Crystal & Symmetry & Case & Method & Remark & Result \\
\hline
Li$_{3}$AgPu$_{2}$S$_{6}$ & No. 12 & - & ML-r²SCAN+rVV10 & - & valence-band hole effective mass 1.65 mₑ \\
TiGeNaO$_{x}$ glass (Ti:Ge:Na = 70:20:10) & - & - & ML-r²SCAN+rVV10 & a learned potential made the glass & ΔE$_{f}$ -2.91 eV atom⁻¹ \\
InMgTaO$_{x}$ glass (In:Mg:Ta = 43:31:26) & - & - & ML-r²SCAN & a learned potential made the glass & static relative permittivity 16.2 \\
RbMo3S3 & P63/m & - & ML-r²SCAN & - & formation energy -0.96 eV atom⁻¹ \\
HfMn$_{3}$ & No. 44 & - & ML-r²SCAN & - & bulk resistivity at room temperature 128 micro-ohm cm \\
Al$_{2}$SiO$_{5}$ & No. 2 & neutral vacancy on the O sublattice ($\mathrm{V_{O}}$), under oxygen-rich conditions & ML-r²SCAN+rVV10 & - & E$_{form}$ 6.40 eV \\
Li$_{3}$LuMn$_{2}$O$_{6}$ & No. 12 & - & ML-r²SCAN & - & CBM effective mass 3.2 mₑ \\
Sc5As4Ca & Immm & (112) surface & ML-RPBE & - & DFT-RPBE adsorption energy E$_{ads}$ of N -1.86 eV \\
SrGeAs$_{2}$ & No. 15 & As self-interstitial ($\mathrm{As_{i}}$), growth conditions giving the lowest defect formation energy & ML-r²SCAN with HSE06 band edges & further charges may be stable & energy of defect formation with the Fermi level at the gap centre 1.37 eV \\
SiKO$_{x}$ glass (Si:K = 55:45) & - & - & ML-r²SCAN with HSE06's shift & a learned potential made the glass; this method failed a lab check & predicted Tauc band gap 5.62 eV \\
ordered Cs$_{2}$BeSiSe$_{1.6}$S$_{2.4}$ & No. 70 & - & ML-HSE06 & - & predicted E$_{g}$ 3.73 eV \\
AlGaN$_{2}$(10-10) covered by ZrPd$_{3}$ & - & - & ML-r²SCAN with HSE06 band edges & this method failed a lab check & electron Schottky barrier 1.83 eV \\